β-Al0.25In0.25Ga1.5O3/β-In0.25Ga1.75O3 on β-Al1.25In0.5Ga0.25O3(010) by an ML model of a dielectric-dependent hybrid with spin–orbit coupling (remark: this method failed a lab check) → VBM of the first layer relative to the second layer 0.05 eV
ZnBaP$_{14}$ [Pnma, #62] by ML-r2SCAN → total (electronic + ionic) dielectric constant 11.5
GaAs/ZnS heterojunction, strained to Al$_{0.4375}$Ga$_{0.5625}$P (001) by ML-HSE06 with spin–orbit coupling (remark: this method failed a lab check) → VBM of the first layer relative to the second layer 1.75 eV
AlFeCa$_{2}$O$_{6}$ [P2$_{1}$/c, #14], Ca_Al–Al_Ca double antisite, charge: 0 by ML-r2SCAN → E$_{f}$ (close antisite pair) 3.26 eV
amorphous Si46Al29La20Ga5 oxynitride with 10% N by ML-r2SCAN+rVV10 (remark: a learned potential made the glass) → formation energy -2.97 eV per atom
a-As$_{16}$S$_{18}$Se$_{35}$Sn$_{31}$ by ML-r2SCAN+rVV10 (remark: a learned potential made the glass) → formation energy -0.21 eV per atom
K2MnAs2O6 [P21] by ML-HSE06 → estimated band gap 4.23 eV
Ga$_{2}$ZnS$_{4}$ [I$\bar{4}$, #82] by ML-r2SCAN+rVV10 → estimated band gap 2.92 eV